CdGa5Bi5O16 (space group C2/m, No. 12) by ML-r²SCAN => band gap pressure coefficient -19 meV/GPa
Ag2CrSe2F (space group P-3m1, No. 164) by ML-r²SCAN => band gap pressure coefficient 12 meV/GPa
MnGeO4 (space group P21/c) by ML-r2SCAN+U => band gap pressure coefficient 30 meV/GPa
MgCaP4O12 (space group C2/c, No. 15) by ML-r2SCAN+U => band gap pressure coefficient 59 meV/GPa
Ta2Sr3Se8 (space group Pbam) by ML-r²SCAN => band gap pressure coefficient -50 meV/GPa
C9H7FO2S (space group P-1, No. 2) by ML-r2SCAN+rVV10 => band gap pressure coefficient -124 meV/GPa
Sr4Zn3Cd12Ge2Se21 (space group P4/nmm, No. 129) by ML-r2SCAN+rVV10 => band gap pressure coefficient -15 meV/GPa
Ca4H20B20Se4 (space group P-1) by ML-r2SCAN+rVV10 => band gap pressure coefficient -5 meV/GPa
BaSr2In2O6 (space group I-4, No. 82) by ML-r²SCAN => band gap pressure coefficient 24 meV/GPa
Sr3Sc2AlFe2RuO18 (space group P21, No. 4) by ML-r²SCAN => band gap pressure coefficient -8 meV/GPa
CaZnGa4Si2Sb4As4 (space group P-1, No. 2) by ML-r2SCAN+rVV10 => band gap pressure coefficient 33 meV/GPa
C3H4N3OKS3 (space group P-1) by ML-r2SCAN+rVV10 => band gap pressure coefficient -102 meV/GPa
In3ScN4 (space group Cm, No. 8) by ML-r²SCAN => band gap pressure coefficient 25 meV/GPa
SnV2O4 (space group Fd-3m, No. 227) by ML-r2SCAN+U => band gap pressure coefficient 4 meV/GPa
Mn(TeO2)2(AsF6)2 (space group Fdd2, No. 43) by ML-r2SCAN+U => band gap pressure coefficient -32 meV/GPa
SrMg4Tl3NiF15 (space group Pm, No. 6) by ML-r²SCAN => band gap pressure coefficient -17 meV/GPa